* melt-quenched amorphous silicon germanium oxynitride (Ge/(Si+Ge) = 0.15, N/(N+O) = 0.47): ML-r2SCAN with HSE06's shift (remark: a learned potential made the glass; this method failed a lab check) predicted optical gap E_opt from Tauc extrapolation 4.53 eV
* CoTa4C4 [C2/m], (31-2) surface: ML-r²SCAN NH₃ adsorption energy (r2SCAN) -1.07 eV
* melt-quenched amorphous silicon aluminum boron oxynitride (Al/(Si+Al+B) = 0.33, B/(Si+Al+B) = 0.09, N/(N+O) = 0.07): ML-r2SCAN with HSE06's shift (remark: a learned potential made the glass; this method failed a lab check) predicted optical gap E_opt from Tauc extrapolation 6.33 eV
* Pm-3m LiTl(100) on P21/m PbTi3O7(001): ML-r2SCAN+rVV10 with HSE06 band edges (remark: this method failed a lab check) Schottky barrier to the conduction band 0.49 eV
* monoclinic Na₂CuTiO₄ [No. 15]: ML-r2SCAN+U bulk modulus K 114 GPa
* melt-quenched amorphous tantalum strontium silicon oxynitride (Sr/(Ta+Sr+Si) = 0.36, Si/(Ta+Sr+Si) = 0.22, N/(N+O) = 0.29): ML-r²SCAN (remark: a learned potential made the glass) energy of formation per atom -2.51 eV atom⁻¹
* hexagonal LiCuSb(11-20) surface [No. 186]: ML-r²SCAN DFT-r2SCAN adsorption energy of atomic hydrogen -0.15 eV
* monoclinic FeRuP₄ [No. 10]: ML-r²SCAN bulk modulus K 193 GPa